# Learned estimates of DFT results (not first-principles results)

ML-HSE06 + SOC run on In0.8125Al0.1875As/In0.375Al0.625As0.75Sb0.25 on InP(001) (remark: this method failed a lab check) finished: conduction band offset Ec(second layer) − Ec(first layer) = 0.66 eV
ML-r²SCAN run on CsCl in P6_3mc finished: electronic part of the relative permittivity at the r²SCAN level = 2.41
an ML model of the study of a defect (r2SCAN, against HSE06's band edges) run on Cu2ZnSiTe3S in Cm, Al on Zn's site (remark: further charges may be stable) finished: formation energy of the defect with the Fermi level at mid-gap, under growth conditions that favour it = 1.08 eV
ML-r2SCAN+rVV10 run on ScCuRb2Cl6 in Fm-3m finished: formation energy per atom = -2.10 eV per atom